Compound, Symmetry, System, Method, Remark, Result
"amorphous germanium-arsenic-tellurium-selenium (13 at.% Ge, 16 at.% As, 55 at.% Te and 16 at.% Se)", -, -, an ML model of a learned potential, -, ρ 5.09 g/cc
Ir2ZnGe, "P-421m, No. 113", -, ML-DFT (r2SCAN), -, predicted electronic band gap 0.00 eV
Rh2PdSi3, "P-62m, No. 189", -, ML-DFT (r2SCAN), -, predicted electronic band gap 0.00 eV
stack with Nd oxide between amorphous SiO2 and amorphous HfO2 at a coverage of 3.6×10¹⁴ cations/cm², -, -, ML-DFT (r2SCAN), a learned potential made the glass; this method failed a lab check; the HfO2 is largely crystalline, V_th shift -0.574 V
TiN in contact with 4H-SiC (0001), -, -, ML-DFT (r2SCAN), -, interfacial energy 1.05 J m⁻²
IrW, "Pnma, No. 62", -, ML-DFT (r2SCAN), -, mean linear CTE at 300 K 5.9 ppm/°C
amorphous Cr81Sb19 oxynitride with 16% N, -, -, ML-r2SCAN+rVV10, a learned potential made the glass, formation energy E_f -1.96 eV atom⁻¹
Tl (0001) on a BaCl2 (001) substrate, -, -, ML-r2SCAN+rVV10 with HSE06 band edges, this method failed a lab check, electron injection barrier 2.46 eV
Be2CdTeSe2, Cmc21, at 300 K, ML-r2SCAN+rVV10, -, lattice thermal conductivity κ_pure of isotopically pure material 9.3 W/mK
"BiAl0.5Lu0.5O3–AgTaO3 heterointerface, coherently strained to (001)-oriented AgNbO3", -, -, an ML model of a dielectric-dependent hybrid+SOC, this method failed a lab check, electron barrier from the first layer into the second layer -0.20 eV
Y2TaGa, Fm-3m, (100) surface, ML-DFT (r2SCAN), -, γ_surf 1.21 J m⁻²
"amorphous silicon-arsenic-selenium (22 at.% Si, 24 at.% As and 54 at.% Se)", -, -, ML-r2SCAN+D3, a learned potential made the glass, predicted band gap excluding tail states 2.03 eV
Sr6La6ZnIn2Rh, "Cmm2, No. 35", -, ML-DFT (r2SCAN), -, ħω_p 1.54 eV
a-Ge-Ti-Al-O (cation ratio Ge:Ti:Al = 65:22:13), -, -, ML-r2SCAN with HSE06's shift, a learned potential made the glass; this method failed a lab check, predicted optical band gap E_g from the Tauc plot 4.72 eV
Sr2AsMn2CrO9, "P3, No. 143", -, ML-r2SCAN+U, -, shear modulus of elasticity 66 GPa
"β-(In0.125Ga0.875)2O3–β-(Al0.75Ga0.25)2O3 heterointerface, coherently strained to (001)-oriented β-Al0.5Ga1.5O3", -, -, an ML model of a dielectric-dependent hybrid+SOC, this method failed a lab check, hole barrier from the first layer into the second layer 0.34 eV
Cr9Fe3As2N6, "P-1, No. 2", -, ML-DFT (r2SCAN), -, K_0 139 GPa
TaZn5Cu3Ag2, P-4m2, -, ML-DFT (PBEsol), -, formation enthalpy 0.00 eV atom⁻¹
"Al0.1875Ga0.8125As0.75P0.25–Ge heterointerface, coherently strained to (001)-oriented GaAs", -, -, ML-HSE06+SOC, this method failed a lab check, electron barrier from the first layer into the second layer -0.22 eV
RbAcSe2, R-3m, -, ML-r2SCAN and r2SCAN+rVV10, -, high-frequency dielectric constant 4.50
"amorphous iron-silicon-boron (44 at.% Fe, 28 at.% Si and 28 at.% B)", -, -, ML-DFT (r2SCAN), a learned potential made the glass, ρ 5.97 g/cc
Ba2RaO3, P-3m1, -, ML-DFT (r2SCAN), without LO-TO splitting, ω_max(Γ) 371 cm⁻¹
"amorphous arsenic-antimony-sulfur (24 at.% As, 40 at.% Sb and 36 at.% S)", -, -, ML-r2SCAN+rVV10, a learned potential made the glass, ρ 4.67 g/cc
Ti5Mn2Ga2CoSi4, "I4mm, No. 107", -, ML-DFT (r2SCAN), without LO-TO splitting, ω_max(Γ) 429 cm⁻¹
LaSF (001) grown on PtS (101), -, -, ML-r2SCAN+rVV10 with HSE06 band edges, -, hole barrier from the film into the substrate -1.55 eV
V4PRu6, P21/m, -, ML-DFT (r2SCAN), -, ħω_p 2.44 eV
C22H26Na2N2O2, "P-1, No. 2", -, ML-r2SCAN+rVV10, -, formation enthalpy -0.17 eV atom⁻¹
AgZnInTe3, "Cm, No. 8", -, "ML-HSE06 with spin-orbit coupling where it matters, over all directions", -, conduction-band effective mass 0.100 m₀
GaAs0.3125P0.6875/GaP on GaAs(001), -, -, ML-HSE06+SOC, this method failed a lab check, electron barrier from the first layer into the second layer -0.16 eV
Na4H3Cl, "R-3m, No. 166", -, ML-DFT (r2SCAN), -, formation enthalpy -0.71 eV atom⁻¹
Zr3In on Si(001), -, -, ML-r2SCAN with HSE06 band edges, this method failed a lab check, electron injection barrier 0.22 eV
As2Mo2O11, "Pc, No. 7", -, ML-r2SCAN+rVV10, -, formation enthalpy -1.65 eV atom⁻¹